Within ML-r2SCAN+rVV10 with HSE06 band edges, ZrSe2 monolayer in contact with Td-WTe2 (remark: this method failed a lab check) is found to have an electron barrier of 0.2 eV.